Output of a DFT surrogate for known or invented materials:

ML-DFT (r2SCAN) run on monoclinic V6In8Fe7Co [C2/m] finished: volume = 16 Å³ per atom
ML-r2SCAN+rVV10 run on monoclinic K2BaNi2S4 [C2/m] finished: volume = 24 Å³ per atom
ML-r2SCAN+rVV10 run on BaAgSn2S4 [R3m] finished: volume = 25 Å³ per atom
ML-r2SCAN+rVV10 run on rhombohedral Mg2In2Te [R-3m] finished: volume = 27 Å³ per atom